Machine-learning estimates, not calculations

MgAg (110) (Pm-3m) grown on Ru$_7$B$_3$ (11-20) (P6$_3$mc) | estimated r2SCAN+rVV10 | work of separation W$_{sep}$ 3.29 J/m²
Re (0001) bonded to rutile-structured RuO$_2$ (110) | estimated r2SCAN+rVV10 (remark: this method has passed no lab check, and failed one on pairs that react) | work of separation W$_{sep}$ 3.23 J/m²
ZnSe (111)B (F-43m) grown on AgCuS (001) (Cmcm) | estimated r2SCAN+rVV10 | work of separation W$_{sep}$ 1.55 J/m²
I-42m Cu2ZnGeS4(110) on Fm-3m ZrO2(110) | estimated r2SCAN+rVV10 | work of separation W$_{sep}$ 0.89 J/m²